Estimates from a network trained on simulations for known or invented materials:

Calculations on CuGaSe<sub>2</sub>(110) [I-42d] deposited on PbO(100) [Pbcm] with ML-r2SCAN+rVV10 with HSE06 band edges yield a valence band offset of CuGaSe<sub>2</sub> with respect to PbO of 0.16 eV. Calculations on the RuAl(100) [Pm-3m]/YSi<sub>2</sub>(001) [I4<sub>1</sub>/amd] interface, coincidence cell 3 with ML-r2SCAN+rVV10 (remark: this method failed a lab check) yield an interface separation energy of 6.10 J/m2.